1. CaTa7Nb6GeC2 [Fd-3m]: ML-r²SCAN, quasi-harmonic to first order r²SCAN orientation-averaged coefficient of linear thermal expansion at 300 K 6 ppm/°C
2. cubic Mg2NiH6 (magnesium nickel hydride) [Fm-3m]: ML-r²SCAN, quasi-harmonic to first order r²SCAN orientation-averaged coefficient of linear thermal expansion at 300 K 22 ppm/°C
3. tetragonal MnCuGeS4 [I-4m2]: ML-r²SCAN, quasi-harmonic to first order r²SCAN orientation-averaged coefficient of linear thermal expansion at 300 K 9 ppm/°C
4. Ba2PdTaO6 [Fm-3m]: ML-r²SCAN, quasi-harmonic to first order r²SCAN orientation-averaged coefficient of linear thermal expansion at 300 K 10 ppm/°C
5. monoclinic BiGaSnO5 (bismuth gallium tin oxide) [C2/c]: ML-r2SCAN average linear thermal expansion coefficient at 300 K 5 ppm/°C
6. hexagonal Cr-Ga-Fe compound Cr2Ga10Fe [P63/mmc]: ML-r2SCAN average linear thermal expansion coefficient at 300 K 16 ppm/°C
7. tetragonal Zr2Si (zirconium silicide) [I4/mmm]: ML-r²SCAN, quasi-harmonic to first order r²SCAN orientation-averaged coefficient of linear thermal expansion at 300 K 7 ppm/°C
8. monoclinic MgTi3N4 (magnesium titanium nitride) [P2/m]: ML-r²SCAN, quasi-harmonic to first order r²SCAN orientation-averaged coefficient of linear thermal expansion at 300 K 8 ppm/°C